Estimates for ideal, clean interfaces

ML-predicted r2SCAN+rVV10 gives cubic strontium oxide (100)/orthorhombic LaAsTe(001) a work of separation W_sep of 0.85 J m-2.
ML-predicted r2SCAN+rVV10 predicts that cubic YZn(111)/cubic ruthenium aluminide (111) has a work of separation W_sep of 4.24 J m-2.
ML-predicted r2SCAN+rVV10 gives L-Mg2NF(101)/monoclinic lanthanum niobate (010) a work of separation W_sep of 0.95 J m-2.
ML-predicted r2SCAN+rVV10 gives monoclinic Ba3P14(010)/rhombohedral Y6WO12(01-12) a work of separation W_sep of 1.19 J m-2.
ML-predicted r2SCAN+rVV10 predicts that orthorhombic AuSn4(010)/monoclinic bismuth dioxide (11-1) (remark: this method failed a lab check: work of separation) has a work of separation W_sep of 1.43 J m-2.
ML-predicted r2SCAN+rVV10 predicts that monoclinic Ni3Sn4(100)/rhombohedral RbYS2(0001) (remark: this method failed a lab check: work of separation) has a work of separation W_sep of 0.3 J m-2.
ML-predicted r2SCAN+rVV10 gives hexagonal manganese bismuth (10-10)/titanium dioxide (110) (P4_2/mnm) (remark: this method failed a lab check: work of separation) a work of separation W_sep of 0.61 J m-2.
ML-predicted r2SCAN+rVV10 predicts that Im-3m Na(111) on Fm-3m Au(100) has a work of separation W_sep of 1.75 J m-2.
ML-predicted r2SCAN+rVV10 predicts that cubic TiRu(111)/rock-salt niobium nitride (100) has a work of separation W_sep of 3.09 J m-2.
ML-predicted r2SCAN+rVV10 predicts that face-centered cubic rhodium(110)/trigonal beryllium fluoride (10-11) (remark: this method failed a lab check: work of separation) has a work of separation W_sep of 0.71 J m-2.
ML-predicted r2SCAN+rVV10 predicts that a tantalum(110)/C49-structured titanium disilicide (001) stack (remark: this method has passed no lab check, and failed one on pairs that react) has a work of separation W_sep of 4.55 J m-2.
ML-predicted r2SCAN+rVV10 gives a rhodium(001)/boron oxide (01−11) stack (remark: this method failed a lab check: a work of adhesion's change between two substrates) a work of separation W_sep of 0.55 J m-2.